Machine-learning estimates, not calculations

cubic rubidium auride (110) with an orthorhombic FeAl₃Si₂(001) overlayer | ML-r2SCAN+rVV10 (remark: this method failed a lab check: work of separation) | work of separation 1.62 J/m²
cubic gallium arsenide (111)A with a cubic lead sulfide (111) overlayer | ML-r2SCAN+rVV10 | work of separation 0.54 J/m²
tetragonal Sr₃Ti₂O₇(001) with an orthorhombic AlInN₂(100) [wurtzite (11-20)] overlayer | ML-r2SCAN+rVV10 | work of separation 2.41 J/m²
orthorhombic bismuth metasilicate (100) with a tetragonal NbPd₃(001) overlayer | ML-r2SCAN+rVV10 (remark: this method failed a lab check: work of separation) | work of separation 3.39 J/m²
tantalum nitride (101̄0) [P6̄2m] with an orthorhombic V₂B₃(010) overlayer | ML-r2SCAN+rVV10 | work of separation 5.33 J/m²
spinel zinc thioaluminate (110) with a cubic cadmium sulfide (110) overlayer | ML-r2SCAN+rVV10 | work of separation 0.54 J/m²
Fd-3m MgCu2(110) on Pmmn TaNi3(001) | ML-r2SCAN+rVV10 | work of separation 3.4 J/m²
cubic sodium bromide (110) with a tetragonal tin(IV) fluoride (001) overlayer | ML-r2SCAN+rVV10 | work of separation 0.31 J/m²
trigonal zirconium ditelluride (0001) with a hexagonal PtSn(101̄1) overlayer | ML-r2SCAN+rVV10 | work of separation 0.96 J/m²
bcc vanadium(100) with a γ′-Cu₃Al(100) overlayer | ML-r2SCAN+rVV10 | work of separation 3.26 J/m²
orthorhombic Ru₅Si₃(110) with an oP₁₀-CrB₄(101) overlayer | ML-r2SCAN+rVV10 | work of separation 4.22 J/m²
trigonal Mg₄Ta₂O₉(0001) with a trigonal Ti₆O(0001) overlayer | ML-r2SCAN+rVV10 (remark: this method failed a lab check: work of separation) | work of separation 2.4 J/m²
trigonal samarium oxysulfide (0001) with a fcc aluminum(110) overlayer | ML-r2SCAN+rVV10 (remark: this method failed a lab check: work of separation) | work of separation 1.29 J/m²
orthorhombic Ca₃GeO(121) with a fcc palladium(110) overlayer | ML-r2SCAN+rVV10 (remark: this method failed a lab check: work of separation) | work of separation 2.9 J/m²
fcc copper(110) with a tetragonal tantalum arsenide (103) overlayer | ML-r2SCAN+rVV10 | work of separation 2.31 J/m²
tetragonal silver pertechnetate (112) with a fcc platinum(110) overlayer | ML-r2SCAN+rVV10 (remark: this method failed a lab check: work of separation) | work of separation 1.32 J/m²